Output of a DFT surrogate (not first-principles results):

Compound  Space group  System  Functional  Remark  Result
Nb2GeS10  P2_12_12  -  ML-HSE  -  reflectance in the transparent region below the gap 0.163
Ti3TaMo  C2/m  -  ML-r²SCAN  -  DOS(E_F) 1.17 per eV per atom
tetragonal CoPt(001)/orthorhombic PtGe(001)  -  -  ML-r2SCAN+rVV10  -  ΔΦ (CoPt relative to PtGe) -0.07 eV
Si0.9375Ge0.0625/Si0.875Ge0.125 on Si(001)  -  -  ML-HSE06+SOC  -  estimated E_g(Si0.9375Ge0.0625) 1.08 eV
V2BiLuO8  I-4m2  -  ML-r²SCAN  -  r²SCAN bandgap excluding SOC 3.11 eV
Co4LaAs2  P4_2/mnm  -  ML-r²SCAN  -  mean atomic volume 15.2 Å3/atom
TmCsS2  R-3m  point defect La_{Tm}, defect formation energy minimized over growth conditions  ML-r2SCAN+rVV10 with HSE06 band edges  further charges may be stable  E_form at the VBM (q = 0) 0.18 eV
Fe2ScP2  I4/mmm  -  ML-r²SCAN  -  F_vib including zero-point energy at 50 K 52.7 meV/atom